PSc$_3$Te$_2$ (Pmm2) / ML-DFT-r2SCAN / Drude plasma frequency: 2.95 eV
Bi$_3$Nd$_5$ (P6$_3$/mcm) / ML-r2SCAN+rVV10 / Drude plasma frequency: 2.57 eV
Er$_2$IrRu (Fm$\bar{3}$m) / ML-DFT-r2SCAN / Drude plasma frequency: 6.58 eV
Er$_4$Se$_3$Si (I4/mmm) / ML-r2SCAN+rVV10 / Drude plasma frequency: 4.53 eV
Mo$_9$Np$_6$Si$_4$Sn$_8$ (R$\bar{3}$m) / ML-DFT-r2SCAN / Drude plasma frequency: 1.48 eV
HfLu$_3$Sc$_{12}$ (P4/mmm) / ML-DFT-r2SCAN / Drude plasma frequency: 2.04 eV
Ga$_5$PtRuSr (Pmn2$_1$) / ML-DFT-r2SCAN / Drude plasma frequency: 3.89 eV
Be3Ni3Mo2Ir4 (P4/m) / ML-r2SCAN, from the Fermi surface / average unscreened plasma frequency: 3.50 eV
CrNi$_3$P$_4$ (Pm) / ML-DFT-r2SCAN / Drude plasma frequency: 2.98 eV
GaLa$_2$Rh$_4$Sb$_3$ (P$\bar{4}$m2) / ML-DFT-r2SCAN / Drude plasma frequency calculated with r2SCAN: 3.52 eV
Au$_2$CuHg$_2$ (Cmmm) / ML-DFT-r2SCAN / Drude plasma frequency: 7.47 eV
SrPd3Al2 (P6/mmm) / ML-DFT-r2SCAN / Drude plasma frequency: 5.17 eV
PRh$_2$Sr$_3$ (R$\bar{3}$c) / ML-DFT-r2SCAN / Drude plasma frequency: 3.13 eV
ZrTa2Ru2Ga2 (R-3m) / ML-DFT-r2SCAN / Drude plasma frequency: 2.07 eV
Fe$_5$Pd$_7$ (Cm) / ML-DFT-r2SCAN / Drude plasma frequency: 4.73 eV
In$_2$Rh$_3$Zn (P4/mmm) / ML-DFT-r2SCAN / Drude plasma frequency: 4.68 eV
HfTa$_5$W$_6$ (Immm) / ML-DFT-r2SCAN / Drude plasma frequency: 7.00 eV
Mn5VP2 (P-4m2) / ML-DFT-r2SCAN / Drude plasma frequency: 2.49 eV
B$_4$MgNb (P$\bar{6}$m2) / ML-DFT-r2SCAN / Drude plasma frequency: 4.53 eV
Bi$_4$Ca$_3$Co$_7$ (C2/m) / ML-DFT-r2SCAN / Drude plasma frequency: 2.17 eV
Zr3NbFe4 (Cmmm) / ML-DFT-r2SCAN / Drude plasma frequency: 4.07 eV
MgNiSn (Pnma) / ML-DFT-r2SCAN / Drude plasma frequency: 4.60 eV
Cu$_5$Si$_4$Sr$_2$ (C2/m) / ML-DFT-r2SCAN / Drude plasma frequency: 3.85 eV
Ru$_4$Sb$_{12}$Sr (Im$\bar{3}$) / ML-r2SCAN, from the Fermi surface / average unscreened plasma frequency: 1.71 eV
Co2Zn (Cmcm) / ML-DFT-r2SCAN / Drude plasma frequency: 6.17 eV
NbMnCuIn (P4mm) / ML-DFT-r2SCAN / Drude plasma frequency: 3.71 eV
AgMg$_7$ (Fm$\bar{3}$m) / ML-DFT-r2SCAN / Drude plasma frequency: 7.59 eV
Hf$_2$Se$_3$ (P2$_1$/m) / ML-DFT-r2SCAN / Drude plasma frequency: 1.33 eV
NiS$_3$ (Imm2) / ML-DFT-r2SCAN / Drude plasma frequency: 1.56 eV
Co$_2$Zn$_{13}$ (P$\bar{3}$m1) / ML-DFT-r2SCAN / Drude plasma frequency: 4.22 eV
Fe$_2$Sc$_8$Zn (Amm2) / ML-DFT-r2SCAN / Drude plasma frequency: 1.35 eV
Mn6Ge2Si (P-6m2) / ML-DFT-r2SCAN / Drude plasma frequency: 3.25 eV